Every entry in this file is a machine-learned estimate of what the listed functional would return, not a calculated or measured result. Some random noise has been added.

The entry for the vacancy-centred S3BeV cluster in diamond cubic silicon (remark: all defects neutral) records the ML-estimated HSE total cluster binding energy as about 10.3 eV.
With ML-estimated r²SCAN, the dopant segregation energy (positive if the dopant prefers the semiconductor interior to every interface site) for the Cu_i defect where ScGe (CrB type) meets Si(110) (remark: an idealized interface) is -1.4 eV.
Modelling the carbon–tellurium complex (C_{i}–Te_{O}) in fluorite ceria with ML-estimated HSE, one finds that the binding energy of the complex for neutral pair from neutral constituents (isolated defects minus complex) is 0.4 eV.
For the dopant segregation energy (positive if the dopant prefers the semiconductor interior to every interface site) of the Nb₃Ge (A15)/Si(111) heterointerface hosting the zinc-on-Si substitution (remark: an idealized interface), ML-estimated r²SCAN yields about -1.6 eV.
For a system consisting of CoSi(110) coated with CuZn(110), with 2.8 atoms of carbon per square nanometre at the boundary (remark: not checked against measurements), the ML-estimated r²SCAN relaxed adhesion energy (work per area to split the interface, minimized over which surface keeps the impurity) is 2.4 J/m².
Estimated association energy (neutral defects, positive = bound) for a vacancy of Si next to interstitial Ta in diamond cubic Si (Fd-3m) (ML-estimated HSE): 2.9 eV.
For the complex formed by substitutional Be on the W site and a Se monovacancy (BeW–VSe) in 2H-tungsten diselenide, the complex binding energy (neutral pair from neutral constituents, positive means attraction) expected from ML-estimated HSE is 1.35 eV.
For a system consisting of Ag(111) bonded to tetragonal zirconia-type HfO₂(101) with zirconium at an areal density of 8.9 nm^-2 in between (remark: this method failed a lab check: a work of adhesion's change between two substrates), the ML-estimated r²SCAN+rVV10 relaxed film-substrate work of separation is 2.8 J/m².
The value we adopt for the ML-estimated r²SCAN best-site segregation energy (interface minus semiconductor interior) of the Na_i defect at the plane of contact between GdSi₂ (ThSi2 type) and Si(110) (remark: an idealized interface) is -2.0 eV.
Turning to Hf-terminated SrHfO₃(010) coated with Pt(001), with hydrogen impurities at 1.1e15 cm⁻² at the boundary (remark: not checked against measurements), the ML-estimated r²SCAN relaxed work of separation (impurity left on the energetically preferred surface) amounts to 0.5 J/m².
